Estimates for ideal, clean interfaces

Compound & Theory & Remark & Work of separation (WoS) [J/m^2] \\
\hline
rhombohedral Sr$_2$NBr(0001)/tetragonal Sr$_2$TiO$_4$(001) & ML-r2SCAN+rVV10 & - & 0.3 \\
monoclinic TiO(201)/L10 NbIr(100) & ML-r2SCAN+rVV10 & - & 3.7 \\
cubic RuAl(110)/rhombohedral Ag$_3$AsSe$_3$(11$\bar{2}$0) & ML-r2SCAN+rVV10 & this method failed a lab check: work of separation & 1.9 \\
fcc Co(111)/orthorhombic W$_2$C(111) & ML-r2SCAN+rVV10 & - & 4.1 \\
hexagonal Zr$_5$Ge$_3$(0001)/tetragonal Ag$_2$BaGeS$_4$(100) & ML-r2SCAN+rVV10 & this method failed a lab check: work of separation & 2 \\
cubic Nb$_3$Sn(111)/hexagonal Nd$_2$O$_3$(0001) & ML-r2SCAN+rVV10 & this method failed a lab check: work of separation & 1.9 \\
hexagonal AuSn(10$\bar{1}$0)/stannite Ag$_2$ZnSnS$_4$(001) & ML-r2SCAN+rVV10 & this method failed a lab check: work of separation & 0.9 \\
tetragonal Nb$_4$O$_5$(201)/cubic V$_3$Sn(111) & ML-r2SCAN+rVV10 & - & 3.4 \\
tetragonal PaAs$_2$(001)/rutile RuO$_2$(110) & ML-r2SCAN+rVV10 & - & 2.7 \\
β-NaN$_3$(11$\bar{2}$0)/cubic PbS(100) & ML-r2SCAN+rVV10 & - & 0.3 \\
orthorhombic YGe(001)/tetragonal Ag$_2$BaGeS$_4$(100) & ML-r2SCAN+rVV10 & this method failed a lab check: work of separation & 1.1 \\
cubic YPt$_3$(110)/hexagonal Hf$_5$Ge$_3$(10$\bar{1}$1) & ML-r2SCAN+rVV10 & - & 4.8 \\
hexagonal Be(0001)/hexagonal AlB$_2$(0001) & ML-r2SCAN+rVV10 & - & 2.9 \\
cubic Ir(111)/bcc Na(110) & ML-r2SCAN+rVV10 & - & 1.9 \\
β-MoTe$_2$(001)/NaCl-type LaBi(100) & ML-r2SCAN+rVV10 & - & 0.5 \\
cubic CoSi(100)/fluorite-type DyH$_2$(111) & ML-r2SCAN+rVV10 & - & 2.5 \\